ML estimates for known or invented materials (not first-principles results)

ML-RPBE run on Rh₅YSi₂(0 3 1) surface (#71) finished: hydrogen adsorption energy calculated with the RPBE functional = -0.6 eV
ML-r2SCAN+rVV10 run on Si3H12C3N16 (P-1) finished: estimated band-gap energy = 4.5 eV
ML-r2SCAN+rVV10 run on In₃CdAsSe₄ (#1) finished: m_e* = 0.13 m_0
ML-r2SCAN meta-GGA run on Ca₅TeSe₄(3 1 0) surface (#87) finished: surface energy = 0.4 J m-2